* Cs2Na2HgSb2 (space group No. 166): ML-r2SCAN + spin-orbit coupling valence spin splitting coefficient α 0.0000 eV Å